Machine-learning estimates, not calculations

CoGe(110) [C2/m]/TiO₂(112) [I4₁/amd]
functional: ML-r²SCAN+rVV10
remark: this method failed a lab check: work of separation
work of separation: 0.9 J/m²

Fm-3m Co(110) on P4132 Nb3Al2C(100)
functional: ML-r²SCAN+rVV10
work of separation: 4 J/m²

YF₃(111) covered by Cu(111)
functional: ML-r²SCAN+rVV10
remark: this method failed a lab check: a work of adhesion's change between two substrates
work of separation: 0.5 J/m²

R-3m Ca2PI(0001) on I4/mmm Th2N2Te(102)
functional: ML-r²SCAN+rVV10
work of separation: 0.3 J/m²

Pnma NiGe(101) on C2/m TiO(001)
functional: ML-r²SCAN+rVV10
work of separation: 2.4 J/m²

Rh₂P(100) [Fm3̄m]/LaZn₅(0001) [P6/mmm]
functional: ML-r²SCAN+rVV10
work of separation: 4.1 J/m²

Mo₃B₂(100) [P4/mbm]/PbSe(100) [Fm3̄m]
functional: ML-r²SCAN+rVV10
remark: this method failed a lab check: work of separation
work of separation: 2.7 J/m²

Fm-3m Rh(111) on Fm-3m Li3Sb(100)
functional: ML-r²SCAN+rVV10
remark: this method failed a lab check: work of separation
work of separation: 2.3 J/m²

HfRu(110) [Pm3̄m]/Zr(101̄0) [P6₃/mmc]
functional: ML-r²SCAN+rVV10
work of separation: 3.8 J/m²

Fm-3m NdTe(100) on P3221 SiO2(01-11)
functional: ML-r²SCAN+rVV10
remark: this method failed a lab check: work of separation
work of separation: 1.5 J/m²

BaNb₄O₆(001) [P4/mmm]/Pd₃B(110) [Pnma]
functional: ML-r²SCAN+rVV10
work of separation: 1.5 J/m²

MoO₂(101) [P4₂/mnm]/Zr(101̄0) [P6₃/mmc]
functional: ML-r²SCAN+rVV10
work of separation: 4.4 J/m²

CaMg₂N₂(0001) [P3̄m1]/HgI₂(001) [P4₂/nmc]
functional: ML-r²SCAN+rVV10
work of separation: 0.5 J/m²

TaB(101) covered by CoAl(110)
functional: ML-r²SCAN+rVV10
remark: this method has passed no lab check, and failed one on pairs that react
work of separation: 3.9 J/m²

NdCd(111) [Pm3̄m]/ZrIr₃(111) [Pm3̄m]
functional: ML-r²SCAN+rVV10
work of separation: 3.7 J/m²

Nb₅Ge₃(101) [I4/mcm]/TiO₂(101) [I4₁/amd]
functional: ML-r²SCAN+rVV10
remark: this method failed a lab check: work of separation
work of separation: 2.2 J/m²

ZrTe₂(0001) [P3̄m1]/SrTl(100) [Pm3̄m]
functional: ML-r²SCAN+rVV10
work of separation: 1.4 J/m²

P4/mbm RbAlF4(001) on Pbca HfO2(001)
functional: ML-r²SCAN+rVV10
work of separation: 0.3 J/m²

NiS(022̄1) [R3m]/Zn(0001) [P6₃/mmc]
functional: ML-r²SCAN+rVV10
work of separation: 1.2 J/m²

Ni₂Ge(001) [Pnma]/SrO(100) [Fm3̄m]
functional: ML-r²SCAN+rVV10
remark: this method failed a lab check: work of separation
work of separation: 1.3 J/m²

NbP(001) [I4₁md]/CaMg₂Bi₂(0001) [P3̄m1]
functional: ML-r²SCAN+rVV10
remark: this method failed a lab check: work of separation
work of separation: 2 J/m²

Pm-3m ScPt(111) on I4/mmm OsAl2(101)
functional: ML-r²SCAN+rVV10
remark: this method failed a lab check: work of separation
work of separation: 3.6 J/m²

PdHg(110) [P4/mmm]/InTe(111) [Fm3̄m]
functional: ML-r²SCAN+rVV10
work of separation: 1.5 J/m²

InSe(0001) [P6₃/mmc]/Bi₂O₂S(021) [Pnnm]
functional: ML-r²SCAN+rVV10
work of separation: 0.3 J/m²